Crystal, Theory, Remark, Work of interfacial separation [J m-2]
tetragonal CuGaSe2(110) with a fcc Au(100) overlayer, ML-r²SCAN+rVV10, this method failed a lab check, 1.09
trigonal MgCl2(0001) with a monoclinic Nb2O5(100) overlayer, ML-r²SCAN+rVV10, this method failed a lab check, 0.23
"cubic RuSi(100) with an orthorhombic NiSi(001) overlayer, coincidence cell 2", ML-r²SCAN+rVV10, this method failed a lab check, 3.64
tetragonal BaTiO3(100) with a cubic NaCl(100) overlayer, ML-r²SCAN+rVV10, this method failed a lab check, 0.80
TiO2(101) [P42/mnm] with a β-ZrMo2O8(001) overlayer, ML-r²SCAN+rVV10, this method failed a lab check, 1.84
rhombohedral La4Ti3O12(01-12) with a TiSi2(021) [Cmcm] overlayer, ML-r²SCAN+rVV10, this method failed a lab check, 1.33
trigonal Te(10-10) with a monoclinic ZnV2O6(001) overlayer, ML-r²SCAN+rVV10, this method failed a lab check, 0.31
Fm-3m Pt(111) on R-3m CaCN2(11-20), ML-r²SCAN+rVV10, this method failed a lab check, 1.24
trigonal CaMg2As2(0001) with a PbFCl-type CaHBr(001) overlayer, ML-r²SCAN+rVV10, this method failed a lab check, 0.29
I4/mmm SnF4(001) on Fm-3m Pd(110), ML-r²SCAN+rVV10, this method failed a lab check, 0.62
hexagonal MoTe2(0001) with a rhombohedral Pt2Te3(0001) overlayer, ML-r²SCAN+rVV10, this method failed a lab check, 0.35
L21 Co2FeAl(110) with a cubic YN(100) overlayer, ML-r²SCAN+rVV10, this method failed a lab check, 1.79
cubic Ir(111) with a hexagonal Hf5Al3N(10-10) overlayer, ML-r²SCAN+rVV10, this method failed a lab check, 5.34
α-GaGeTe(0001) with a rocksaline MgMoN2(0001) overlayer, ML-r²SCAN+rVV10, this method failed a lab check, 0.92
"cubic Ir(100) with a tetragonal ZrSiS(001) overlayer, coincidence cell 2", ML-r²SCAN+rVV10, this method failed a lab check, 2.43
I4/mmm Ba3In2O6(001) on P21/m ZrS3(001), ML-r²SCAN+rVV10, this method failed a lab check, 0.37
"Fm-3m Co2FeAl(110) on Fm-3m NiSi2(110), fit 3", ML-r²SCAN+rVV10, this method failed a lab check, 4.02
hexagonal WC(10-11) with a columbite CaNb2O6(010) overlayer, ML-r²SCAN+rVV10, this method failed a lab check, 2.32
rock-salt MgO(100) with an orthorhombic Bi2GeO5(110) overlayer, ML-r²SCAN+rVV10, this method failed a lab check, 0.67
hexagonal GaN(11-20) with an orthorhombic NiGe(011) overlayer, ML-r²SCAN+rVV10, this method failed a lab check, 1.75
P63mc BeO(10-10) on P63/mmc Al5C3N(0001), ML-r²SCAN+rVV10, this method failed a lab check, 0.87
anti-Ruddlesden-Popper Ca4P2O(101) with a rhombohedral Sr2NI(0001) overlayer, ML-r²SCAN+rVV10, this method failed a lab check, 0.31
hexagonal Al5C3N(0001) with a hexagonal PdTe(10-10) overlayer, ML-r²SCAN+rVV10, this method failed a lab check, 0.51
P63/mmc NbSe2(0001) on P21/m ZrTe3(001), ML-r²SCAN+rVV10, this method failed a lab check, 0.32